| crystal | space group | method | energy of the lowest non-ferromagnetic order relative to the ferromagnetic state [meV per magnetic atom] |
|---|---|---|---|
| Fe2ZrO4 | I-4 | ML-r2SCAN | -43 |